Machine-learning estimates, not calculations

SiC(110) (F-43m)/orthorhombic BaPbO3(121) was studied in ML-estimated r2SCAN+rVV10, where its work of interfacial separation equals 2.56 J/m².